Machine-learning estimates, not calculations

According to estimated HSE06, the carbon-lutetium pair (C_O–Lu_Hf) in ferroelectric orthorhombic hafnium oxide has a binding energy Eb for C_O•• + Lu_Hf′ -> (C_O–Lu_Hf)• (positive if bound) of 0.6 eV.